Surrogate-model predictions for known or invented materials

Mg6Cu2N (space group Fm-3m, No. 225) by ML-r²SCAN -> formation energy -0.19 eV/atom
Hf4CoAg (space group I422, No. 97) by ML-r²SCAN -> formation energy -0.07 eV/atom
Y4Ni3Al (space group Pmm2, No. 25) by ML-r²SCAN -> formation energy -0.39 eV/atom
NbPd9Sn2 (space group P4/mmm, No. 123) by ML-r²SCAN -> formation energy -0.46 eV/atom
Cu8PdB8C31N32 (space group P1) by ML-r²SCAN -> formation energy 0.21 eV/atom
NaClF6 (space group R-3, No. 148) by ML-r²SCAN -> formation energy -1.20 eV/atom
Pd3Cu3Sn2 (space group P-6m2) by ML-r²SCAN -> formation energy -0.25 eV/atom
BaCaSn3F16 (space group P-4, No. 81) by ML-r²SCAN -> formation energy -3.19 eV/atom
Zn5O4S (space group Imm2, No. 44) by ML-r²SCAN+rVV10 -> formation energy -1.49 eV/atom
LiAgCu2Br4 (space group I-42m, No. 121) by ML-r²SCAN+rVV10 -> formation energy -0.66 eV/atom
Ti6Ni7Po2P2 (space group P4/nmm, No. 129) by ML-r²SCAN -> formation energy -0.65 eV/atom
K4U3NpO12 (space group Im-3m, No. 229) by ML-r²SCAN+U -> formation energy -3.15 eV/atom